Estimated by a model fitted to DFT

When the MgSiAs$_2$(100) [I$\bar{4}$2d]/SiC(111)B [F$\bar{4}$3m] interface is calculated with surrogate r2SCAN+rVV10, the separation work is 2.35 J/m^2. We ran surrogate r2SCAN+rVV10 on the Pt$_2$B(0001) [P6$_3$/mmc]/B(10$\bar{1}$1) [R$\bar{3}$m] interface (remark: this method failed a lab check: work of separation) and found that its separation work is 3.73 J/m^2. We ran surrogate r2SCAN+rVV10 on the RbHoS$_2$(11$\bar{2}$0) [R$\bar{3}$m]/RbYS$_2$(11$\bar{2}$0) [R$\bar{3}$m] interface and found that its separation work is 0.56 J/m^2. We ran surrogate r2SCAN+rVV10 on the VNi$_3$(001) [I4/mmm]/TiIr$_3$(100) [Pm$\bar{3}$m] interface and found that its separation work is 5.93 J/m^2.